Surrogate-model predictions

Compound & Symmetry & Case & Theory & Result \\
\hline
zinc-blende GaAs & - & substitutional Te on the As site directly beside Ti substituting for Ga & ML-predicted HSE06 & binding energy (positive if they attract) (between neutral defects) 0.15 eV \\
monoclinic ZrO2 & - & Mo on Zr's site next to Y on Zr's site & estimated HSE06 & neutral binding energy 3.09 eV \\
rutile SnO2 & - & Li_i defect and the Ta-on-Sn substitution side by side & ML-estimated HSE06 & complex binding energy, Ta_Sn(+1) + Li_i(+1) → Ta_Sn–Li_i(+2) -0.31 eV \\
tungstenite (WS2) & P63/mmc & nearest-neighbor pair of Te on the S site and a Mo atom occupying a W site & ML-HSE06 & binding energy evaluated at the conduction band's bottom -0.11 eV \\
HfO2 & Pca21 & W on Hf's site next to interstitial H & ML-HSE06 & energy released by the reaction W_Hf(0) + H_i(+1) → W_Hf–H_i(+1) 0.14 eV \\
wurtzite GaN & P63mc & interstitial H as a nearest neighbour of an interstitial Cl atom & ML-HSE06 & binding energy evaluated at mid-gap 0.06 eV \\
wurtzite ZnO & - & N substituting for O next to P substituting for O & estimated HSE06 & binding energy in the neutral charge state 1.09 eV \\
indium phosphide (InP) & - & complex of a vanadium interstitial defect and a tin dopant on an indium site & ML-estimated HSE06 & Eb (EF at the CBM, isolated defects minus complex) 0.27 eV \\
4H-SiC & P63mc & 1NN complex of a single S atom replacing Si with interstitial Ni & surrogate HSE06 & binding energy when E_F lies at the valence band's top -0.91 eV \\
orthorhombic Si2N2O & - & Si vacancy beside Sc replacing a Si atom & ML-HSE06 & pair binding energy (Sc_Si(-1) + v_Si(-2) → Sc_Si–v_Si(-3)) -0.26 eV \\
wurtzite BeO & - & Mo on Be's site next to a vacancy of O & ML-HSE06 & pair binding energy for a Fermi level at the conduction band's bottom 1.63 eV \\
ZnTe & F-43m & La on Zn's site next to N on Te's site & ML-HSE06 & binding energy of the pair in charge state 0 0.85 eV \\
bulk 2H-MoS2 & - & Na_Mo-H_i complex & ML-predicted HSE06 & binding energy (positive if they attract) (between neutral defects) 2.26 eV \\
cubic Y2O3 & Ia-3 & C_O-F_O pair & ML-predicted HSE06 & energy lowering upon pairing, C_O(-1) + F_O(+1) → C_O–F_O(0) 0.49 eV \\
alpha-quartz SiO2 & - & As on O's site next to a vacancy of O & surrogate HSE06 & binding energy (positive if they attract) (As_O(+1) + v_O(+2) → As_O–v_O(+3)) -0.38 eV \\
beta-Ga2O3 & C2/m & Y atom occupying a Ga site beside a Mo_Ga substitution & ML-HSE06 & association energy for Mo_Ga(+3) + Y_Ga(0) → Mo_Ga–Y_Ga(+3) 0.02 eV \\
rutile GeO2 & - & substitutional Hf on the Ge sublattice paired with substitutional Se on the O sublattice & ML-HSE06 & binding energy (positive if they attract) (Fermi level at the valence band's top) 0.4 eV \\
diamond (C) & - & Ni_i defect and a vacancy on the C sublattice side by side & ML-estimated HSE06 & binding energy (attraction positive) for v_C(-1) + Ni_i(-1) → v_C–Ni_i(-2) 6.01 eV \\
α-Al2O3 & - & interstitial Na atom and the Sb_Al substitutional defect side by side & estimated HSE06 & binding energy (attraction positive) for Sb_Al(-2) + Na_i(+1) → Sb_Al–Na_i(-1) 1.52 eV \\
crystalline InGaZnO4, with Ga and Zn ordered in rows & - & Mn on In's site next to Si on Zn's site & ML-predicted HSE06 & binding energy (positive if they attract) (Fermi level at the valence band's top) -0.77 eV \\
w-AlN & - & As atom occupying an Al site next to B replacing an Al atom & surrogate HSE06 & binding energy (positive if they attract) (Fermi level at the valence band's top) -0.23 eV \\
c-Si & - & Se_Si-Li_i complex & ML-HSE06 & binding energy (attraction positive) for Se_Si(+1) + Li_i(+1) → Se_Si–Li_i(+2) -0.23 eV \\
bixbyite In2O3 & - & nearest-neighbor pair of a Ni_i interstitial and tungsten at an indium site & surrogate HSE06 & binding energy (positive if they attract) (W_In(+3) + Ni_i(0) + 2 e⁻ → W_In–Ni_i(+1)) 0.53 eV \\
diamond-cubic Ge & - & P on Ge's site next to S on Ge's site & estimated HSE06 & binding energy (positive if they attract) (P_Ge(+1) + S_Ge(0) → P_Ge–S_Ge(+1)) 0.92 eV \\
beta-Si3N4 & P63/m & Si-on-N substitution in the first coordination shell of one Zn atom in place of a host Si atom & estimated HSE06 & energy gain upon Si_N(+1) + Zn_Si(-1) → Si_N–Zn_Si(0) 3.02 eV \\
zinc-blende ZnSe & - & Ag on Zn's site next to a vacancy of Se & ML-estimated HSE06 & binding energy (positive if they attract) (Ag_Zn(-1) + v_Se(0) → Ag_Zn–v_Se(-1)) 0.98 eV \\
ZrSiO4 & I41/amd & As on Si's site next to Zn on Si's site & ML-predicted HSE06 & neutral binding energy 4.34 eV \\
rutile TiO2 & - & Nb atom occupying a Ti site paired with an extra, interstitial C atom & ML-HSE06 & reaction energy gain for Nb_Ti(+1) + C_i(+4) → Nb_Ti–C_i(+5) 0.03 eV \\
zinc-blende SiGe & - & interstitial F next to interstitial N, an ordered alloy & ML-estimated HSE06 & binding energy at E_F = the valence band's top 0.65 eV \\
c-BN & - & single Si atom replacing N and substitutional Be on the B site side by side & ML-HSE06 & binding energy (positive if they attract) (between neutral defects) 2.2 eV \\
CuAu-I ordered InGaAs2 & P-4m2 & Be_Ga substitutional defect as a nearest neighbour of Sc substituting for Ga, an ordered alloy & surrogate HSE06 & binding energy (positive if they attract) (Be_Ga(-1) + Sc_Ga(0) → Be_Ga–Sc_Ga(-1)) 0.03 eV \\